Rough figures, taken from calculations and perturbed at random

approximate DFT-HSE06 run on diamond cubic Si (Fd-3m, No. 227), V_Si-V_Si associate (remark: at or just beyond a band edge in HSE06) finished: double donor level (+/2+) above E_v = 0.06 eV
approximate DFT-HSE06 run on alpha-quartz SiO2, C_O-As_Si associate (remark: As_Si–C_O(+4) may not be converged; As_Si–C_O can rearrange into a lower defect; the host may rearrange around As_Si–C_O(+2); the host may rearrange around As_Si–C_O(+4)) finished: transition level (2+/4+) above E_v = 0.44 eV
approximate DFT-HSE06 run on β-Si3N4, H_i-Ti_Si associate finished: E_b (Ti_Si[0] + H_i[+] -> (Ti_Si–H_i)[+], positive = bound) = 0.21 eV
approximate DFT-HSE06 run on beta-Ga2O3 (C2/m), C on O's site next to Mg on Ga's site finished: E_b (C_O[3+] + Mg_Ga[−] -> (C_O–Mg_Ga)[2+], positive = bound) = 1.4 eV
approximate DFT-HSE06 run on w-AlN, Si_Al-Ca_Al associate finished: E_b (Ca_Al[+] + Si_Al[+] -> (Ca_Al–Si_Al)[2+], positive = bound) = -0.18 eV
approximate DFT-HSE06 run on monoclinic HfO2, Ti_Hf-F_O associate finished: acceptor level (−/0) above E_v = 4.92 eV
approximate DFT-HSE06 run on zinc blende Si0.5Ge0.5, P_Si-Ga_Si associate, an ordered alloy (remark: Ga_Si–P_Si(0) can rearrange into a lower defect; P_Si(+1) can rearrange into a lower defect) finished: E_b (Ga_Si[−] + P_Si[+] -> (Ga_Si–P_Si)[0], positive = bound) = 0.17 eV
approximate DFT-HSE06 run on wurtzite GaN (P6_3mc, No. 186), Zn_Ga-Sc_Ga associate finished: E_b (Sc_Ga[0] + Zn_Ga[0] -> (Sc_Ga–Zn_Ga)[0], positive = bound) = -0.04 eV
approximate DFT-HSE06 run on monoclinic ZrO2 (P2_1/c, No. 14), H_i-Sc_Zr associate finished: donor level (0/+) above E_v = 0.17 eV
approximate DFT-HSE06 run on 4H-SiC, C_Si-As_Si associate finished: E_b (neutral defects, positive = bound) = -0.01 eV
approximate DFT-HSE06 run on zinc-blende GaP (F-43m), Mg on Ga's site next to a vacancy of P (remark: v_P can rearrange into a lower defect) finished: E_b (Mg_Ga[−] + V_P[2−] -> (Mg_Ga–V_P)[3−], positive = bound) = 0.56 eV
approximate DFT-HSE06 run on α-Al2O3 (R-3c, No. 167), Si_Al-C_O associate finished: donor level (0/+) above E_v = 3.23 eV
approximate DFT-r2SCAN run on zircon-type HfSiO4 (I4_1/amd, No. 141), Co diffusing interstitially, neutral, unpaired electrons: 1 finished: E_mig along [0 0 1] = 0.68 eV
approximate DFT-HSE06 run on C (Fd-3m, No. 227), Mg_C-Ge_C associate finished: donor level (0/+) below E_c = 4.95 eV
approximate DFT-HSE06 run on zinc blende ZnTe (F-43m, No. 216), diffusion of Zn-site Ga via Zn vacancies, -1 charge state finished: 3D migration energy barrier E_m = 1.69 eV
approximate DFT-HSE06 run on zinc blende GaAs (F-43m, No. 216), Ag diffusing interstitially, +1 charge state finished: 3D migration energy barrier E_m = 0.08 eV
approximate DFT-HSE06 run on cubic Y2O3, Zr_Y-Ge_Y associate finished: E_b (Fermi level at the host's own trapped hole's level, positive = bound) = -0.15 eV
approximate DFT-HSE06 run on α-quartz GeO2 (P3_121, No. 152), P_Ge-F_O associate (remark: F_O–P_Ge(0) has rearranged away from the named sites) finished: E_b (F_O[−] + P_Ge[+] -> (F_O–P_Ge)[0], positive = bound) = 0.81 eV
approximate DFT-HSE06 run on InGaZnO4 (P2/m), Sn on Ga's site next to a vacancy of Zn, an ordered alloy (remark: the host may rearrange around Sn_Ga–v_Zn(+2); a lower state of Sn_Ga–v_Zn(+2) may be missing; the host may rearrange around v_Zn(+1); a lower state of v_Zn(+1) may be missing) finished: E_b (Fermi energy at the valence band edge, positive = bound) = 0.27 eV
approximate DFT-HSE06 run on anatase TiO2 (I4_1/amd, No. 141), Cu diffusing interstitially, +1 charge state finished: 3D migration energy barrier E_m = 0.05 eV
approximate DFT-HSE06 run on HfZrO4 (Pc), Y on Hf's site next to Y on Hf's site, an ordered alloy finished: E_b (Y_Hf[−] + Y_Hf[−] -> (Y_Hf–Y_Hf)[2−], positive = bound) = -0.5 eV
approximate DFT-r2SCAN run on bixbyite Sc2O3 (Ia-3, No. 206), diffusion of O-site F via O vacancies, +1 charge state (remark: At the highest saddle the closed shell isn't the lowest electronic state) finished: 3D migration energy barrier E_m = 2.14 eV
approximate DFT-HSE06 run on wurtzite ZnO, In_Zn-Ag_Zn associate finished: E_b (Ag_Zn[0] + In_Zn[+] -> (Ag_Zn–In_Zn)[+], positive = bound) = 0.81 eV
approximate DFT-HSE06 run on bixbyite In2O3 (Ia-3, No. 206), Mo_In-C_O associate (remark: C_O(+6) may not be converged; a level of C_O–Mo_In may be missing) finished: E_b (Fermi energy at mid-gap, positive = bound) = -2.5 eV
approximate DFT-r2SCAN run on fcc Pt (Fm-3m, No. 225), diffusion of Pt-site Mo via Pt vacancies finished: 3D migration energy barrier E_m = 2.29 eV
approximate DFT-HSE06 run on bromellite (BeO), H_i-F_O associate finished: transition level (2−/0) above E_v = 8.56 eV
approximate DFT-HSE06 run on zinc blende CdTe (F-43m, No. 216), H_i-As_Te associate finished: E_b (As_Te[−] + H_i[+] -> (As_Te–H_i)[0], positive = bound) = 0.92 eV
approximate DFT-HSE06 run on BN (F-43m, No. 216), V_B-C_N associate (remark: C_N–v_B can rearrange into a lower defect) finished: double acceptor level (2−/−) above E_v = 2.71 eV
approximate DFT-HSE06 run on orthorhombic Si2N2O (Cmc2_1, No. 36), Co diffusing interstitially, neutral, unpaired electrons: 1 finished: E_mig along [0 0 1] = 0.34 eV